# Approximate values from a learned model for possibly hypothetical materials (not first-principles results)

[ML-r²SCAN] a-Al2O3–Mg3Y interface, with 7 interfacial O atoms per nm² (remark: a learned potential made the glass): unrelaxed work of separation = 2.69 J m-2